# Predictions of a model fitted to DFT (not first-principles results)

When the In0.25Al0.4375Ga0.3125N/InAlN (In content 18.75%) heterojunction, (0001) orientation, at the in-plane lattice constant of GaN is calculated with ML-HSE06+SOC (remark: this method failed a lab check), the VBO (In0.25Al0.4375Ga0.3125N relative to In0.1875Al0.8125N) is 0.28 eV.

We ran ML-HSE06+SOC on the In0.4375Al0.5625As0.4375P0.5625/InP heterojunction, (001) orientation, at the in-plane lattice constant of InAs (remark: this method failed a lab check) and found that its VBO (In0.4375Al0.5625As0.4375P0.5625 relative to InP) is 0.06 eV.

When Al0.875Ga0.125As/GaAs0.1875P0.5Sb0.3125 on InP(001) is calculated with ML-HSE06+SOC (remark: this method failed a lab check), the VBO (Al0.875Ga0.125As relative to GaAs0.1875P0.5Sb0.3125) is -0.62 eV.

When In0.25Ga0.75As0.4375P0.5625/In0.375Al0.625As0.75Sb0.25 on Zn0.375Cd0.625Se(001) is calculated with ML-HSE06+SOC (remark: this method failed a lab check), the VBO (In0.25Ga0.75As0.4375P0.5625 relative to In0.375Al0.625As0.75Sb0.25) is -0.02 eV.

When GaAs0.5Sb0.5/AlSb on InP(001) is calculated with ML-HSE06+SOC (remark: this method failed a lab check), the VBO (GaAs0.5Sb0.5 relative to AlSb) is -0.01 eV.

We ran ML-HSE06+SOC on GaAs/AlAs0.75Sb0.25 on AlP(001) (remark: this method failed a lab check) and found that its VBO (GaAs relative to AlAs0.75Sb0.25) is 0.07 eV.

When the Hg0.125Zn0.4375Cd0.4375S0.4375Te0.5625/ZnTe heterojunction, (001) orientation, at the in-plane lattice constant of GaSb is calculated with ML-HSE06+SOC (remark: this method failed a lab check), the VBO (Hg0.125Zn0.4375Cd0.4375S0.4375Te0.5625 relative to ZnTe) is -0.28 eV.

When the ZnSe/Al0.75Ga0.25As0.5625Sb0.4375 heterojunction, (001) orientation, at the in-plane lattice constant of Ge is calculated with ML-HSE06+SOC (remark: this method failed a lab check), the VBO (ZnSe relative to Al0.75Ga0.25As0.5625Sb0.4375) is -1.27 eV.

When the AlGaSb (Al content 81.25%)/CdSSe (Se content 37.5%) heterojunction, (001) orientation, at the in-plane lattice constant of InAs0.625Sb0.375 is calculated with ML-HSE06+SOC (remark: this method failed a lab check), the VBO (Al0.8125Ga0.1875Sb relative to CdS0.625Se0.375) is 1.24 eV.

When the GaSb/InPSb (Sb content 43.75%) heterojunction, (110) orientation, at the in-plane lattice constant of GaSb is calculated with ML-HSE06+SOC (remark: this method failed a lab check), the VBO (GaSb relative to InP0.5625Sb0.4375) is 0.37 eV.

We ran ML-HSE06+SOC on the In0.125Al0.1875Ga0.6875As/AlGaP (Al content 93.75%) heterojunction, (001) orientation, at the in-plane lattice constant of GaP (remark: this method failed a lab check) and found that its VBO (In0.125Al0.1875Ga0.6875As relative to Al0.9375Ga0.0625P) is 1.23 eV.

We ran ML-HSE06+SOC on the In0.4375Ga0.5625As0.625P0.375/Al0.625Ga0.375As0.4375P0.5625 heterojunction, (001) orientation, at the in-plane lattice constant of GaAs0.1875P0.8125 (remark: this method failed a lab check) and found that its VBO (In0.4375Ga0.5625As0.625P0.375 relative to Al0.625Ga0.375As0.4375P0.5625) is 0.67 eV.

When In0.9375Al0.0625As/In0.25Al0.6875Ga0.0625As on InP(001) is calculated with ML-HSE06+SOC (remark: this method failed a lab check), the VBO (In0.9375Al0.0625As relative to In0.25Al0.6875Ga0.0625As) is 0.37 eV.

We ran ML-HSE06+SOC on the AlSb/In0.25Ga0.75As0.3125P0.6875 heterojunction, (110) orientation, at the in-plane lattice constant of AlAs0.75P0.25 (remark: this method failed a lab check) and found that its VBO (AlSb relative to In0.25Ga0.75As0.3125P0.6875) is 1.03 eV.

We ran ML-HSE06+SOC on the AlSb/In0.1875Al0.8125As0.1875Sb0.8125 heterojunction, (110) orientation, at the in-plane lattice constant of ZnTe (remark: this method failed a lab check) and found that its VBO (AlSb relative to In0.1875Al0.8125As0.1875Sb0.8125) is 0.02 eV.

When In0.5Ga0.5As0.5P0.5/ZnSe on Ge(110) is calculated with ML-HSE06+SOC (remark: this method failed a lab check), the VBO (In0.5Ga0.5As0.5P0.5 relative to ZnSe) is 0.87 eV.

We ran ML-HSE06+SOC on the GaAsP (P content 25%)/AlGaAs (Al content 50%) heterojunction, (110) orientation, at the in-plane lattice constant of Ge (remark: this method failed a lab check) and found that its VBO (GaAs0.75P0.25 relative to Al0.5Ga0.5As) is 0.21 eV.

We ran ML-HSE06+SOC on MgS0.5625Te0.4375/ZnTe on InP(001) (remark: this method failed a lab check) and found that its VBO (MgS0.5625Te0.4375 relative to ZnTe) is -1.01 eV.

When the Al0.0625Ga0.9375As0.125Sb0.875/In0.875Ga0.125As0.8125Sb0.1875 heterojunction, (001) orientation, at the in-plane lattice constant of GaSb is calculated with ML-HSE06+SOC (remark: this method failed a lab check), the VBO (Al0.0625Ga0.9375As0.125Sb0.875 relative to In0.875Ga0.125As0.8125Sb0.1875) is 0.34 eV.

When the InAsP (P content 81.25%)/InGaAs (In content 62.5%) heterojunction, (110) orientation, at the in-plane lattice constant of InP is calculated with ML-HSE06+SOC (remark: this method failed a lab check), the VBO (InAs0.1875P0.8125 relative to In0.625Ga0.375As) is -0.35 eV.

We ran ML-HSE06+SOC on the SiGe (Ge content 62.5%)/Si heterojunction, (001) orientation, at the in-plane lattice constant of Si0.875Sn0.125 (remark: this method failed a lab check) and found that its VBO (Si0.375Ge0.625 relative to Si) is 0.34 eV.

We ran ML-HSE06+SOC on the InGaN (In content 31.25%)/Mg0.25Cd0.125Zn0.625O heterojunction, (0001) orientation, at the in-plane lattice constant of GaN (remark: this method failed a lab check) and found that its VBO (In0.3125Ga0.6875N relative to Mg0.25Cd0.125Zn0.625O) is 0.41 eV.

When the GaSb/CdSe heterojunction, (001) orientation, at the in-plane lattice constant of GaSb is calculated with ML-HSE06+SOC (remark: this method failed a lab check), the VBO (GaSb relative to CdSe) is 1.42 eV.

We ran ML-HSE06+SOC on GaAs/In0.125Al0.75Ga0.125As0.6875Sb0.3125 on In0.375Ga0.625As(001) (remark: this method failed a lab check) and found that its VBO (GaAs relative to In0.125Al0.75Ga0.125As0.6875Sb0.3125) is 0.11 eV.

We ran ML-HSE06+SOC on the SiGe (Ge content 31.25%)/Si0.875Ge0.0625Sn0.0625 heterojunction, (110) orientation, at the in-plane lattice constant of Ge (remark: this method failed a lab check) and found that its VBO (Si0.6875Ge0.3125 relative to Si0.875Ge0.0625Sn0.0625) is 0.05 eV.

We ran ML-HSE06+SOC on In0.625Ga0.375As/In0.6875Ga0.3125As on InP(110) (remark: this method failed a lab check) and found that its VBO (In0.625Ga0.375As relative to In0.6875Ga0.3125As) is -0.03 eV.

We ran ML-HSE06+SOC on the Cd0.9375Mg0.0625Se0.5625Te0.4375/In0.125Ga0.875As0.125Sb0.875 heterojunction, (110) orientation, at the in-plane lattice constant of GaSb (remark: this method failed a lab check) and found that its VBO (Cd0.9375Mg0.0625Se0.5625Te0.4375 relative to In0.125Ga0.875As0.125Sb0.875) is -0.97 eV.

We ran ML-HSE06+SOC on the Ge/Si0.875Ge0.0625Sn0.0625 heterojunction, (001) orientation, at the in-plane lattice constant of Si0.25Ge0.75 (remark: this method failed a lab check) and found that its VBO (Ge relative to Si0.875Ge0.0625Sn0.0625) is 0.56 eV.

When the AlGaAs (Al content 43.75%)/GaAsP (P content 62.5%) heterojunction, (001) orientation, at the in-plane lattice constant of GaAs is calculated with ML-HSE06+SOC (remark: this method failed a lab check), the VBO (Al0.4375Ga0.5625As relative to GaAs0.375P0.625) is -0.09 eV.

When the In0.1875Ga0.8125As0.6875Sb0.3125/AlGaAs (Al content 31.25%) heterojunction, (001) orientation, at the in-plane lattice constant of GaAs is calculated with ML-HSE06+SOC (remark: this method failed a lab check), the VBO (In0.1875Ga0.8125As0.6875Sb0.3125 relative to Al0.3125Ga0.6875As) is 0.74 eV.

When In0.4375Ga0.5625As0.0625P0.9375/Al0.875Ga0.125As0.875P0.125 on InP(001) is calculated with ML-HSE06+SOC (remark: this method failed a lab check), the VBO (In0.4375Ga0.5625As0.0625P0.9375 relative to Al0.875Ga0.125As0.875P0.125) is 0.12 eV.

When GaAs0.25Sb0.75/Cd0.875Mg0.125S on ZnTe(001) is calculated with ML-HSE06+SOC (remark: this method failed a lab check), the VBO (GaAs0.25Sb0.75 relative to Cd0.875Mg0.125S) is 1.85 eV.